Machine-learning estimates, not calculations

Within ML-estimated r2SCAN+rVV10, YSi(010)/ZrS$_{2}$(0001) (remark: this method failed a lab check: work of separation) is found to have a work of separation of 1.68 J/m².

Pm-3m ZrRh3(111) on Fm-3m Co2MnSn(111) was studied in ML-estimated r2SCAN+rVV10, where its work of separation equals 4.32 J/m².

Within ML-estimated r2SCAN+rVV10, TiCoSb(110)/CaSe(100) is found to have a work of separation of 0.85 J/m².

Fm-3m Rh(110) on P-3m1 Tm2O2S(01-11) was studied in ML-estimated r2SCAN+rVV10 (remark: this method failed a lab check: work of separation), where its work of separation equals 2.01 J/m².

CoSi(100)/ZrSi(010) was studied in ML-estimated r2SCAN+rVV10, where its work of separation equals 2.91 J/m².

the NaTaO$_{3}$(001)/K(110) interface was studied in ML-estimated r2SCAN+rVV10 (remark: this method failed a lab check: a work of adhesion's change between two substrates), where its work of separation equals 0.77 J/m².

P4/mmm NbIr(100) on P63/mmc ScTe(10-10) was studied in ML-estimated r2SCAN+rVV10, where its work of separation equals 2.04 J/m².

YB$_{12}$(110)/CaMoO$_{4}$(001) was studied in ML-estimated r2SCAN+rVV10 (remark: this method failed a lab check: work of separation), where its work of separation equals 1.96 J/m².

P4/mmm NbIr(110) on P-6m2 TaN(10-10) was studied in ML-estimated r2SCAN+rVV10, where its work of separation equals 3.5 J/m².

KF(100)/Pr$_{2}$O$_{2}$Te(101) was studied in ML-estimated r2SCAN+rVV10, where its work of separation equals 0.58 J/m².

Within ML-estimated r2SCAN+rVV10, Ag$_{3}$Sn(100)/SrMg$_{2}$N$_{2}$(0001) (remark: this method failed a lab check: work of separation) is found to have a work of separation of 1.01 J/m².

Within ML-estimated r2SCAN+rVV10, MoC(10-10)/Ni$_{2}$In$_{3}$(01-11) is found to have a work of separation of 2.65 J/m².

Pt(110)/Pt$_{6}$Si$_{5}$(001) was studied in ML-estimated r2SCAN+rVV10, where its work of separation equals 4.54 J/m².

Within ML-estimated r2SCAN+rVV10, NbIr(110)/RuAl(110) is found to have a work of separation of 5.37 J/m².

Within ML-estimated r2SCAN+rVV10, Ti$_{2}$GaC(0001)/rhombohedral BaTiO$_{3}$(11-20) (remark: this method failed a lab check: work of separation) is found to have a work of separation of 2.62 J/m².

Mo$_{2}$N(001)/Yb(100) was studied in ML-estimated r2SCAN+rVV10, where its work of separation equals 2.13 J/m².

LiPd(10-10)/MoB$_{2}$(10-14) was studied in ML-estimated r2SCAN+rVV10, where its work of separation equals 3.12 J/m².

As(0001)/Au(111) was studied in ML-estimated r2SCAN+rVV10, where its work of separation equals 1.1 J/m².

Within ML-estimated r2SCAN+rVV10, the VB(101)/CuZn(110) interface (remark: this method has passed no lab check, and failed one on pairs that react) is found to have a work of separation of 3.22 J/m².

Within ML-estimated r2SCAN+rVV10, K$_{2}$HgO$_{2}$(001)/CaTe(100) is found to have a work of separation of 0.22 J/m².

Within ML-estimated r2SCAN+rVV10, Ag$_{2}$O(100)/Si$_{2}$CN$_{4}$(100) is found to have a work of separation of 1.66 J/m².

Within ML-estimated r2SCAN+rVV10, ZrRh$_{3}$(100)/YPt$_{2}$(100) is found to have a work of separation of 3.95 J/m².

Within ML-estimated r2SCAN+rVV10, Cmcm YGe3(001) on Pm-3m CoAl(111) is found to have a work of separation of 3.95 J/m².

Within ML-estimated r2SCAN+rVV10, Pnma PtSi(100) on Fm-3m Li2S(111) (remark: this method failed a lab check: work of separation) is found to have a work of separation of 0.97 J/m².

Within ML-estimated r2SCAN+rVV10, TaMoN(001)/BAs(100) (remark: this method failed a lab check: work of separation) is found to have a work of separation of 1.56 J/m².

I-42m V3S(110) on Cmcm SrSn(111) was studied in ML-estimated r2SCAN+rVV10, where its work of separation equals 1.34 J/m².

Within ML-estimated r2SCAN+rVV10, Hf$_{3}$Ge$_{2}$(111)/MgCN$_{2}$(01-12) (remark: this method failed a lab check: work of separation) is found to have a work of separation of 1.14 J/m².

Within ML-estimated r2SCAN+rVV10, P63/mmc PtSb(10-10) on Fd-3m YPt2(100) is found to have a work of separation of 2.51 J/m².

Within ML-estimated r2SCAN+rVV10, Nd$_{2}$O$_{3}$(0001)/SrMg$_{2}$As$_{2}$(0001) is found to have a work of separation of 1 J/m².

ZrTe$_{3}$(001)/tetragonal BaTiO$_{3}$(110) was studied in ML-estimated r2SCAN+rVV10 (remark: this method failed a lab check: work of separation), where its work of separation equals 0.46 J/m².

Within ML-estimated r2SCAN+rVV10, the Mo$_{5}$Si$_{3}$(101)/Hf(0001) interface (remark: this method has passed no lab check, and failed one on pairs that react) is found to have a work of separation of 4.48 J/m².

Within ML-estimated r2SCAN+rVV10, the Re-terminated ReB$_{2}$(0001)/Na(110) interface (remark: this method has passed no lab check, and failed one on pairs that react) is found to have a work of separation of 1.47 J/m².